monoclinic Tl2Th2SnTe6 [C2/m] | ML-r2SCAN+rVV10 | formation energy with SOC -0.86 eV/atom
Sr2WO5 [I4mm] | ML-DFT-r2SCAN | maximum clamped-film piezoelectric constant e31,f 0.56 C m⁻²
monoclinic Ta6NbIn3Sn21W5 [Cm] | ML-DFT-r2SCAN | Poisson ratio (ν) 0.247
monoclinic Sn2Te2SeO [C2/m] | ML-r2SCAN+rVV10 | phonon cut-off frequency ν_max 561 cm^-1
triclinic AlC5NH5Br3 [P-1] | ML-r2SCAN+SOC | conduction band spin splitting parameter αc 0.0000 eV Å
C18H12O14Cd2 [P63mc] | ML-r2SCAN+rVV10 | mean sound speed 2.33 km s⁻¹
rhombohedral Mn3Ni8Co [R3m] | ML-DFT-r2SCAN | interband imaginary permittivity ε″ at 0.5 eV 76
orthorhombic SmThGe2 [Amm2] | ML-DFT-r2SCAN | volume-normalised absorption cross-section of a small spherical particle in water over 400–700 nm 12.3 μm²/μm³
monoclinic CrHCl [P2/c] | ML-DFT-r2SCAN | linear pressure coefficient of Eg -67 meV/GPa
orthorhombic NiAg8 [Pmmm] | ML-DFT-r2SCAN | R(633 nm) 77.6 %
tetragonal Mg5AuZn2 [I4/mcm] | ML-DFT-r2SCAN | g(EF) 0.314 per eV per atom
monoclinic HfNBr [Cm], at 300 K | ML-r2SCAN+rVV10 | Cv-weighted anharmonic phonon linewidth as % of frequency 1.06
monoclinic Sc6P2OFe3 [C2/m] | ML-DFT-r2SCAN | quasi-static Q_LSPR (−ε1/ε2) at 633 nm 0.01
monoclinic Lu2Ta2O7F2 [C2/m], at 300 K | ML-DFT-r2SCAN | Cv-weighted anharmonic phonon linewidth as % of frequency 2.17
tetragonal Li4ZnAl11 [P4mm] | ML-DFT-r2SCAN | best-axis ρλ 9.6 ×10⁻¹⁶ Ω m²
tetragonal Gd2Zn2SbPO2 [P4mm] | ML-DFT-r2SCAN | electron effective mass along c 1.55 m_0
Ge2VF8 [P-1] | ML-r2SCAN+U+rVV10 | single-crystal elastic constant C33 35 GPa
YCuPoS [P3m1] | ML-DFT-r2SCAN | hole effective mass in the ab plane 0.311 m_0
Mg2TaN3 [Cmc21] | ML-DFT-r2SCAN | r²SCAN bandgap excluding SOC 3.49 eV
Cs2NaAg3F12 [R-3] | ML-DFT-r2SCAN | conduction-band effective mass parallel to the ab plane 21.2 m_0
Ti4Sb2AsSe3 [P4/mmm] | ML-r2SCAN+rVV10 | Poisson ratio (ν) 0.257
monoclinic LuPS4 [P21/c] | ML-r2SCAN+rVV10 and r2SCAN | binding energy E_pol of a hole polaron 62 meV
PrTiO4 [I41/amd] | ML-r2SCAN+U | hole effective mass along c 3.0 m_0
Pnma SrCaGe(001) on P3121 Te(10-10) | ML-r2SCAN+rVV10 with HSE06 band edges | conduction band offset ΔEc (positive if lower in Te) 0.39 eV